According to ML-r2SCAN+rVV10, Mg2 S1 Se1 Te2 Zn2(101) surface (I4̄2d) has an ionization energy of 5.85 eV.